The ML-estimated room-temperature thermal conductivity associated with SnP7O3 is 3.36 W/(m K). The ML-estimated room-temperature thermal conductivity associated with BaSb is 2.02 W/(m K). The ML-estimated room-temperature thermal conductivity associated with LaSbS is 10.7 W/(m K). The ML-estimated room-temperature thermal conductivity associated with Li6Cr3As8 is 1.89 W/(m K). The ML-estimated room-temperature thermal conductivity associated with Li12Sb4S13 is 1.22 W/(m K). The ML-estimated room-temperature thermal conductivity associated with N0.8Sb0.2H6PS4 is 3.28 W/(m K). The ML-estimated room-temperature thermal conductivity associated with Ge0.81Sn0.19S is 0.68 W/(m K). The ML-estimated room-temperature thermal conductivity associated with Nd0.9Pr0.1Mn4P12 is 4.05 W/(m K).